Machine-learning estimates, not calculations

Q: What does ML-estimated r2SCAN+rVV10 give for a LaCrO₃(100) [Pnma]/CaSnO₃(001) [Pnma] junction?
A: The work of separation W_sep is 3.25 J m-2.

Task: estimate the ML-estimated r2SCAN+rVV10 result for a LiTl(110) [Pm3̄m]/Ni₃Sn₄(001) [C2/m] junction.
Answer: work of separation W_sep 1.39 J m-2

Q: What does ML-estimated r2SCAN+rVV10 give for P6/mmm TaB2(0001) on P63/mmc Nb2GaC(0001)?
A: The work of separation W_sep is 6.77 J m-2.

Q: What does ML-estimated r2SCAN+rVV10 give for Im-3m W(110) on Pnma CoB(210)?
A: The work of separation W_sep is 5.32 J m-2.

Task: estimate the ML-estimated r2SCAN+rVV10 result for Pm-3m Fe4N(111) on R-3m TlBiTe2(01-12) (remark: this method failed a lab check: work of separation).
Answer: work of separation W_sep 1.74 J m-2

Task: estimate the ML-estimated r2SCAN+rVV10 result for Pm-3n Nb3Pt(111) on Fm-3m Ir(111).
Answer: work of separation W_sep 5.08 J m-2

Task: estimate the ML-estimated r2SCAN+rVV10 result for a LiC(101) [Immm]/SrTiN₂(001) [P4/nmm] junction.
Answer: work of separation W_sep 1.02 J m-2

Q: What does ML-estimated r2SCAN+rVV10 give for a Mo₂B(211) [I4/mcm]/YH₂(110) [Fm3̄m] junction?
A: The work of separation W_sep is 2.33 J m-2.

Task: estimate the ML-estimated r2SCAN+rVV10 result for Pm-3m NbRh3(110) on I4/mmm TiH2(101).
Answer: work of separation W_sep 3.66 J m-2

Task: estimate the ML-estimated r2SCAN+rVV10 result for a ScPt(110) [Pm3̄m]/AgTcO₄(112) [I4₁/a] junction (remark: this method failed a lab check: work of separation).
Answer: work of separation W_sep 2.88 J m-2

Q: What does ML-estimated r2SCAN+rVV10 give for Cmmm Ta5B6(010) on Im-3m Cs(110)?
A: The work of separation W_sep is 1.01 J m-2.

Task: estimate the ML-estimated r2SCAN+rVV10 result for C2 Ni5Ge3(100) on P-3m1 Co2AlSi2(11-20).
Answer: work of separation W_sep 3.27 J m-2

Task: estimate the ML-estimated r2SCAN+rVV10 result for Pnma CoB(001) on Fm-3m ZrC(100).
Answer: work of separation W_sep 3.15 J m-2

Task: estimate the ML-estimated r2SCAN+rVV10 result for a HfZrO₄(001) [P2₁] [ferroelectric hafnia (100)]/NaI(100) [Fm3̄m] junction.
Answer: work of separation W_sep 0.39 J m-2

Q: What does ML-estimated r2SCAN+rVV10 give for Fm-3m YH2(111) on R-3m Ba3P2O8(0001) (remark: this method failed a lab check: work of separation)?
A: The work of separation W_sep is 0.26 J m-2.

Q: What does ML-estimated r2SCAN+rVV10 give for a CuS(0001) [P6₃/mmc]/AuZn(111) [Pm3̄m] junction?
A: The work of separation W_sep is 1.51 J m-2.

Task: estimate the ML-estimated r2SCAN+rVV10 result for a VH₂(111) [Fm3̄m]/Bi₂Te₃(0001) [R3̄m] junction (remark: this method failed a lab check: work of separation).
Answer: work of separation W_sep 0.39 J m-2

Task: estimate the ML-estimated r2SCAN+rVV10 result for Pm-3m LaCd(100) on I4/mcm Co2B(101).
Answer: work of separation W_sep 3.65 J m-2

Q: What does ML-estimated r2SCAN+rVV10 give for Fd-3m LaPt2(111) on P-6m2 WC(10-10)?
A: The work of separation W_sep is 3.49 J m-2.

Task: estimate the ML-estimated r2SCAN+rVV10 result for a MoS₂(0001) [P6₃/mmc]/SnS₂(0001) [P3̄m1] junction.
Answer: work of separation W_sep 0.27 J m-2

Task: estimate the ML-estimated r2SCAN+rVV10 result for a NbAs(101) [I4₁md]/Ge(111) [Fd3̄m] junction (remark: this method failed a lab check: work of separation).
Answer: work of separation W_sep 1.76 J m-2

Q: What does ML-estimated r2SCAN+rVV10 give for P63/mcm Y5Si3(0001) on P63/mmc Os(0001)?
A: The work of separation W_sep is 3.76 J m-2.

Q: What does ML-estimated r2SCAN+rVV10 give for Pm-3m CoAl(110) on F-43m VFeSb(100) (remark: this method failed a lab check: work of separation)?
A: The work of separation W_sep is 2.72 J m-2.

Q: What does ML-estimated r2SCAN+rVV10 give for a V(110) [Im3̄m]/Si₂N₂O(110) [Cmc2₁] junction (remark: this method failed a lab check: work of separation)?
A: The work of separation W_sep is 2.85 J m-2.

Task: estimate the ML-estimated r2SCAN+rVV10 result for a ScGe(010) [Cmcm]/PdCu₃(100) [Pm3̄m] junction.
Answer: work of separation W_sep 2.81 J m-2

Q: What does ML-estimated r2SCAN+rVV10 give for Pnma Fe3C(010) on Fm-3m Pb(111)?
A: The work of separation W_sep is 2.14 J m-2.

Task: estimate the ML-estimated r2SCAN+rVV10 result for Pm-3m BaNbO3(110) on P213 ZrOS(110) (remark: this method failed a lab check: work of separation).
Answer: work of separation W_sep 1.84 J m-2

Task: estimate the ML-estimated r2SCAN+rVV10 result for a BaAg₅(101̄0) [P6/mmm]/NbO(100) [Pm3̄m] junction.
Answer: work of separation W_sep 2.13 J m-2

Q: What does ML-estimated r2SCAN+rVV10 give for an IrGe(001) [Pnma]/ZrO₂(100) [P4₂/nmc] junction (remark: this method failed a lab check: work of separation)?
A: The work of separation W_sep is 1.21 J m-2.

Q: What does ML-estimated r2SCAN+rVV10 give for Cmc21 HfGeTe4(010) on Fm-3m SrF2(110)?
A: The work of separation W_sep is 0.21 J m-2.

Task: estimate the ML-estimated r2SCAN+rVV10 result for a VIr₃(110) [Pm3̄m]/CoGe(001) [C2/m] junction.
Answer: work of separation W_sep 4.63 J m-2

Task: estimate the ML-estimated r2SCAN+rVV10 result for a Ru(0001) [P6₃/mmc]/TaAs(103) [I4₁md] junction.
Answer: work of separation W_sep 3.41 J m-2